Estimates, from a fitted model

Columns: ML-estimated point of fusion [kelvins]; ML-estimated Debye temperature [kelvin]; ML-estimated mean atomic volume [Å³]; ML-estimated formation enthalpy [eV atom⁻¹]; ML-estimated modulus of compression [GPa]
Ge1 Hg1 K2 Se4: 941 160 28 -0.81 21.4
Al$_{2}$Cu$_{0.1}$Ni$_{0.9}$O$_{4}$: 2066 690 9.4 -2.83 207
bromine trichloride (BrCl$_{3}$): 201 140 29 -0.15 7.0
Te$_{0.94}$S$_{0.06}$: 650 150 33 -0.01 19.9
Li2Gd: 740 210 25 0.00 21.5
Pt6 Rh3 Si2: 1631 270 14.3 -0.44 256
sodium lutetium fluoride (NaLuF$_{4}$): 1223 340 12.5 -3.97 77
Au1 Ir1: 1760 240 15.3 0.24 250